Values estimated by a neural network for known or invented materials.

crystal & theory & remark & n-type Schottky barrier [eV] \\
\hline
ScNi$_2$ contact on Ge(111) & ML-r2SCAN with HSE06 band edges & this method failed a lab check & 0.39 \\